Estimated by a model fitted to DFT

| Crystal | Theory | Remark | Result |
|---|---|---|---|
| I4/mmm Mn2Au(110) on P4/nmm LaOF(101) | surrogate r2SCAN+rVV10 | this method failed a lab check: work of separation | work of interfacial separation 0.95 J m-2 |
| NaCl-type ErAs(100) on top of cubic PtP<sub>2</sub>(100) | surrogate r2SCAN+rVV10 | this method failed a lab check: work of separation | work of interfacial separation 1.71 J m-2 |
| hexagonal Be(0001) on top of tetragonal PaAs<sub>2</sub>(001) | surrogate r2SCAN+rVV10 | - | work of interfacial separation 1.61 J m-2 |
| orthorhombic Bi<sub>2</sub>GeO<sub>5</sub>(110) on top of trigonal CaZn<sub>2</sub>As<sub>2</sub>(10-11) | surrogate r2SCAN+rVV10 | - | work of interfacial separation 0.8 J m-2 |
| R-3m Bi3Se4(0001) on Pm-3m NbRh3(110) | surrogate r2SCAN+rVV10 | - | work of interfacial separation 2.77 J m-2 |
| Cu3Au(111) on HfGeO4(001) (scheelite structure) | surrogate r2SCAN+rVV10 | this method failed a lab check: a work of adhesion's change between two substrates | work of separation (WoS) 0.76 J m-2 |
| HfN(110) covered by Al(111) | surrogate r2SCAN+rVV10 | this method has passed no lab check, and failed one on pairs that react | work of separation (WoS) 3.23 J m-2 |
| cubic CoAl(110) on top of tetragonal V<sub>8</sub>N(110) | surrogate r2SCAN+rVV10 | - | work of interfacial separation 4.09 J m-2 |